| Compound | Space group | Method | Intrinsic resistivity at 300 K [μΩ-cm] |
|---|---|---|---|
| Sc2AlSi2 | P4/mbm | ML-r2SCAN | 25.2 |
| Ti2SP | P63/mmc, No. 194 | ML-PBEsol | 27.1 |
| CaGaH3 | Pm-3m, No. 221 | ML-PBEsol | 18.6 |
| Ca5Sc5As6 | Pm | ML-r2SCAN | 116 |
| Mg3ZrCu16Sn4 | F-43m, No. 216 | ML-PBEsol | 24.3 |
| Mg5N6 | P63/mcm | ML-PBEsol | 62 |
| GaIn3 | P42/mnm, No. 136 | ML-r2SCAN | 20.1 |
| ScLaInSi3 | Fmmm, No. 69 | ML-r2SCAN | 43.9 |
| Re2B2C | P63/mmc | ML-r2SCAN | 12.0 |
| ZrRu2RhB | P4/mmm | ML-r2SCAN | 15.6 |
| Zr4AlSi | P4/mcc, No. 124 | ML-PBEsol | 44.6 |
| CeThZn4Ge4 | P4/mmm, No. 123 | ML-r2SCAN | 44.2 |
| Sc5S6 | C2/m, No. 12 | ML-r2SCAN | 27.3 |
| Fe4Rh3Ir9 | Pm-3m, No. 221 | ML-r2SCAN | 30.4 |
| YRh2Ge2 | I4/mmm, No. 139 | ML-r2SCAN | 24.4 |
| SrCu9Au4 | P-31m, No. 162 | ML-r2SCAN | 8.9 |